* tetragonal Hf2Pd9Zn in #123: ML-r²SCAN elastic constant C12 152 GPa
* tetragonal LaMg2Zr2Au8 in #139: ML-r²SCAN elastic constant C12 98 GPa
* orthorhombic Cr2FeCuPd4 in #70: ML-r²SCAN elastic constant C12 132 GPa
* tetragonal Cs3HfU3Ta2Te15 in #123: ML-r²SCAN+rVV10 elastic constant C12 14 GPa
* monoclinic Na2Ga2Se7 in #15: ML-r²SCAN elastic constant C12 15 GPa
* rhombohedral CaY2SiAsPd6Ru2 in #166: ML-r²SCAN elastic constant C12 103 GPa
* Ba2Cu2SnPd13Au5 in C2/m: ML-r²SCAN elastic constant C12 97 GPa
* Hf10Al4Ru3N3 in Cmc21: ML-r²SCAN+rVV10 elastic constant C12 108 GPa
* orthorhombic Fe2Si3B2W2 in #40: ML-r²SCAN elastic constant C12 145 GPa
* Mg3Sc2Co2Ge in Cmmm: ML-r²SCAN elastic constant C12 33 GPa
* hexagonal dicesium cadmium tetrabromide in #174: ML-r²SCAN+rVV10 elastic constant C12 9 GPa
* Lu5PtCu4 in P4/mmm: ML-r²SCAN elastic constant C12 70 GPa